{"formula": "MnMoO4 (manganese(II) molybdate)", "sg": "Cmce", "xc": "ML-r2SCAN+rVV10", "remark": "without LO-TO splitting", "highest zone-center phonon frequency [cm⁻¹]": 941}
{"formula": "Co5Ge6Ga", "sg": "Immm", "xc": "ML-DFT (r2SCAN)", "estimated band gap [eV]": 0.0}
{"formula": "Zr(0001) in contact with NaF(001) (rock salt structure)", "xc": "ML-r2SCAN+rVV10 with HSE06 band edges", "electron barrier [eV]": 2.1}
{"formula": "Cu3Pt2", "sg": "I4/mmm", "case": "(105) surface", "xc": "an ML model of the study of adsorption in HSE06 (starting from r2SCAN's structures)", "adsorption energy of H2O by HSE06 [eV]": -0.4}
{"formula": "tetragonal CuInSe2(101) on top of trigonal BeF2(10-11)", "xc": "ML-r2SCAN+rVV10", "remark": "this method failed a lab check", "work of separation [J/m²]": 0.4}
{"formula": "Ge5Si11", "sg": "P1", "case": "Cr on Ge's site", "xc": "ML-DD-RSH-CAM", "remark": "further charges may be stable", "transition level above valence band (+1/0) [eV]": 0.0}
{"formula": "Ir3LaSi2", "sg": "P6/mmm", "xc": "ML-DFT (r2SCAN)", "bulk modulus [GPa]": 213}
{"formula": "F-43m TiPtGe(100) on P-62m SrP(10-10)", "xc": "ML-r2SCAN+rVV10 with HSE06 band edges", "valence offset (film less substrate) [eV]": 0.3}
{"formula": "Sc2MnGe2", "sg": "R-3m", "xc": "ML-DFT (r2SCAN)", "shear modulus [GPa]": 53}
{"formula": "cubic AuZn(110) on top of hexagonal Ti3SiC2(0001)", "xc": "ML-r2SCAN+rVV10", "remark": "this method failed a lab check", "work of separation [J/m²]": 4.0}
{"formula": "Rh6Zr5Th(11-22) slab", "sg": "P6_3/mcm", "xc": "ML-DFT-PBEsol", "work function [eV]": 3.7}
{"formula": "AlGe2Si2As", "sg": "P3m1", "xc": "ML-HSEsol", "estimated band gap [eV]": 1.1}